Estimates for ideal, clean interfaces

[ML-r2SCAN+rVV10] film of tetragonal PtS(101) on trigonal GeO2(10-11): work of interfacial separation = 1.33 J/m2
[ML-r2SCAN+rVV10] film of body-centered cubic Na(111) on orthorhombic CaAg(010): work of interfacial separation = 0.65 J/m2
[ML-r2SCAN+rVV10] P6/mmm MgB2(0001) on F-43m GaP(110) (remark: this method failed a lab check: work of separation): work of interfacial separation = 2.23 J/m2
[ML-r2SCAN+rVV10] Li(110) coating on Mo-ended Mo2B(001) (remark: this method has passed no lab check, and failed one on pairs that react): work of separation (WoS) = 2.17 J/m2
[ML-r2SCAN+rVV10] film of orthorhombic CaAg(010) on orthorhombic NiSi(111): work of interfacial separation = 2.19 J/m2
[ML-r2SCAN+rVV10] film of rhombohedral Pt3Te4(0001) on monoclinic MnPS3(001) (remark: this method failed a lab check: work of separation): work of interfacial separation = 0.27 J/m2
[ML-r2SCAN+rVV10] TiAl(101) coating on TiO2-ended BaTiO3(001) (remark: this method failed a lab check: a work of adhesion's change between two substrates): work of separation (WoS) = 2.32 J/m2
[ML-r2SCAN+rVV10] film of pyrochlore-type La2Zr2O7(110) on orthorhombic Sr2SnS4(100): work of interfacial separation = 0.83 J/m2
[ML-r2SCAN+rVV10] Fm-3m AcH2(110) on P42/mnm RuIn3(101) (remark: this method failed a lab check: work of separation): work of interfacial separation = 1.78 J/m2
[ML-r2SCAN+rVV10] film of mullite-type Bi2Al4O9(100) on tetragonal CuGaS2(101): work of interfacial separation = 0.68 J/m2
[ML-r2SCAN+rVV10] Pnma PdGe(011) on P-4m2 AlInAs2(100) [zincblende (110)] (remark: this method failed a lab check: work of separation): work of interfacial separation = 1.36 J/m2
[ML-r2SCAN+rVV10] Pm-3m CuAu3(110) on F-43m CdS(110) (remark: this method failed a lab check: work of separation): work of interfacial separation = 1.34 J/m2
[ML-r2SCAN+rVV10] film of trigonal TiTe2(0001) on orthorhombic Pt2Ge3(100): work of interfacial separation = 1.08 J/m2
[ML-r2SCAN+rVV10] film of oP10-CrB4(001) on L12 Ni3Si(110): work of interfacial separation = 4.83 J/m2
[ML-r2SCAN+rVV10] Im-3m W(110) on Pm-3m NdCd(111): work of interfacial separation = 3.16 J/m2
[ML-r2SCAN+rVV10] Pmmn TaNi3(010) on P-3m1 BaMg2P2(10-11) (remark: this method failed a lab check: work of separation): work of interfacial separation = 2.26 J/m2